A fitted model's guesses for known or invented materials (not simulated directly)

Task: estimate the ML-DFT (r2SCAN) result for Ga₂Cu₂Ge₂Pd₅ (space group I4/mmm).
Answer: reflectivity at 550 nm 57.5 %

Task: estimate the ML-DFT (r2SCAN) result for Sc₄SiAg₃ (space group P4/mmm).
Answer: reflectivity at 550 nm 43.4 %

Task: estimate the ML-DFT (r2SCAN) result for Mg₃Co₂Ga₆ (space group R3̄m).
Answer: reflectivity at 550 nm 57.0 %

Task: estimate the ML-DFT (r2SCAN) result for SrYMg₁₀ (space group Pmmm).
Answer: reflectivity at 550 nm 70.6 %

Q: What does ML-DFT (r2SCAN) give for Ca3NiGe3 (space group C2/m)?
A: The reflectivity at 550 nm is 43.0 %.

Q: What does ML-DFT (r2SCAN) give for ZrNiCuAl (space group F4̄3m)?
A: The reflectivity at 550 nm is 41.2 %.

Task: estimate the ML-DFT (r2SCAN) result for Y4Si3 (space group R-3).
Answer: reflectivity at 550 nm 45.9 %

Task: estimate the ML-DFT (r2SCAN) result for LaCoGeH (space group P4/nmm).
Answer: reflectivity at 550 nm 41.4 %

Q: What does ML-DFT (r2SCAN) give for Ti9Zn5Si6Ir20 (space group Pmma)?
A: The reflectivity at 550 nm is 52.1 %.

Q: What does ML-DFT (r2SCAN) give for TaAlIn2Ga4 (space group P4/mmm)?
A: The reflectivity at 550 nm is 67.5 %.

Q: What does ML-DFT (r2SCAN) give for Sr2Rh6P5 (space group I4/mmm)?
A: The reflectivity at 550 nm is 46.6 %.

Task: estimate the ML-DFT (r2SCAN) result for YIrIn₄Al (space group P4/mmm).
Answer: reflectivity at 550 nm 56.6 %

Q: What does ML-DFT (r2SCAN) give for V₃GaGe₂ (space group Ibam)?
A: The reflectivity at 550 nm is 49.9 %.

Q: What does ML-DFT (r2SCAN) give for Sr₂IrGa (space group P2₁/m)?
A: The reflectivity at 550 nm is 46.2 %.

Task: estimate the ML-DFT (r2SCAN) result for IrPt₂Au (space group P2/c).
Answer: reflectivity at 550 nm 72.1 %

Task: estimate the ML-r2SCAN+rVV10 result for Ba₆Sn₂NF (space group Fm3̄m).
Answer: reflectivity at 550 nm 39.3 %